Task: estimate the ML-r2SCAN+rVV10 result for Ti3Si2O10 (P42/mnm, tetragonal).
Answer: rigidity modulus 131 GPa